Properties predicted by machine learning:

1. Zr5Ge3 contact to AlGaN2(10-10): ML-r2SCAN meta-GGA interface energy per unit area 0.75 J/m^2
2. Pd2Ge contact to Si(111), with interfacial Cl: ML-r2SCAN meta-GGA interface energy per unit area 0.23 J/m^2
3. Fe3Si contact to ZnO(000-1): ML-r2SCAN meta-GGA interface energy per unit area 1.15 J/m^2
4. NiGe contact to GaN(0001): ML-r2SCAN meta-GGA interface energy per unit area 1.68 J/m^2
5. CoSi on InP(001): ML-r2SCAN meta-GGA interface energy per unit area 1.62 J/m^2
6. Na contact to β-Ga2O3(010): ML-r2SCAN meta-GGA interface energy per unit area -0.42 J/m^2
7. Hf2Ga contact to AlSb(001): ML-r2SCAN meta-GGA interface energy per unit area 0.61 J/m^2
8. La4Rh3 contact to Ge(111): ML-r2SCAN meta-GGA interface energy per unit area -0.71 J/m^2
9. PtCoO2 contact to InGaP2(110): ML-r2SCAN meta-GGA interface energy per unit area -1.74 J/m^2
10. CuGa2 contact to c-BN(110): ML-r2SCAN meta-GGA interface energy per unit area 3.52 J/m^2
11. Ni2B contact to GaAs(001): ML-r2SCAN meta-GGA interface energy per unit area 1.41 J/m^2
12. TiAl2 on N-terminated diamond(111): ML-r2SCAN meta-GGA interface energy per unit area 4.00 J/m^2
13. ReSi on SiGe(110): ML-r2SCAN meta-GGA interface energy per unit area 1.36 J/m^2
14. Mn5Si3 contact to Si(001), with interfacial Sb: ML-r2SCAN meta-GGA interface energy per unit area 2.54 J/m^2
15. Ta contact to AlN(10-10): ML-r2SCAN meta-GGA interface energy per unit area 2.11 J/m^2
16. VNi2 contact to AlSb(001): ML-r2SCAN meta-GGA interface energy per unit area 0.68 J/m^2